Machine-learning estimates for materials that may not exist

ML-GGA-PBEsol predicts that a (211)-oriented Nb4ZrCaAs4 surface (I-43d) has a specific surface energy of 1.53 J/m².

ML-r2SCAN+rVV10 gives a (001)-oriented N2SeBa2O2 surface (C2/c) a specific surface energy of 0.52 J/m².

ML-r²SCAN gives a (101)-oriented Al2GaFeTi4 surface (P4/mmm) a specific surface energy of 1.95 J/m².

ML-r²SCAN predicts that a (110)-oriented Zn2CdCaSe4 surface (I-42m) has a specific surface energy of 0.37 J/m².

ML-r2SCAN+rVV10 gives the (010) surface of Pt3Se3 (Cm) a specific surface energy of 1.11 J/m².

ML-r²SCAN predicts that the (102) surface of Mn3Zn (P4/mmm) has a specific surface energy of 1.61 J/m².

ML-r²SCAN gives a (0001)-oriented PtCo3 surface (P63/mmc) a specific surface energy of 2.10 J/m².

ML-r2SCAN+rVV10 gives a (101)-oriented InCuCl4 surface (P-42c) a specific surface energy of 0.21 J/m².

ML-r2SCAN+rVV10 predicts that the (101) surface of Cu2HgSiTe2Al2 (C2) has a specific surface energy of 0.65 J/m².

ML-r2SCAN+U predicts that the (001) surface of FePtO3 (C2/m) has a specific surface energy of 0.89 J/m².

ML-r2SCAN+rVV10 predicts that a (100)-oriented Al2Te5 surface (C2/c) has a specific surface energy of 0.15 J/m².

ML-r²SCAN predicts that a (102)-oriented WDy2O6 surface (P2/c) has a specific surface energy of 1.10 J/m².